Neural-network predictions for known or invented materials (not calculations)

With ML-r2SCAN with HSE06's shift, we obtain for amorphous Al83Zr17 oxide (remark: a learned potential made the glass; this method failed a lab check) a predicted Tauc gap of 5.61 eV.